Estimates, from a fitted model

# ML-estimated enthalpy of formation [eV/atom]; ML-estimated modulus of compression [GPa]
K9Te2H5 is -0.65 14.9
BrCl3 (bromine trichloride) (P-1) is -0.15 7.3
ZrCdO3 is -2.81 159
Y4In2O9 is -3.26 154
Ce3Al6Sn2PdAu is -0.71 81
Ca3WS6 (P21/c) is -1.62 54
KTmBr2O4 is -1.77 30.1
Mo9S11 is -0.71 63
Ta6In2BiI3O27 is -2.14 81
NF3 (nitrogen trifluoride) is -0.56 3.77
GdCoGe3 is -0.57 98
RhOF is -1.30 152
Y4HoTl4Ge2B12 is -0.48 125
ZnH3 is 0.12 13.5
BiCuO (I4/mmm) is -0.58 45.3
TaCrSe4 is -0.80 45.6
GaCoO3 is -1.77 221
YAu3 is -0.66 112
HoMg2 is -0.11 45.9
TlHF2 is -1.70 20.4
ClOSc (R-3m) is -3.34 42.6
Cl2Hg7Ni2O4 is -0.60 55
SrSTe4 (I-4) is -0.65 28.1
Ba3NaSiBiO3 is -2.16 44.4